SnCl3 [Im-3] by ML-HSE06 hybrid DFT => electronic permittivity 3.7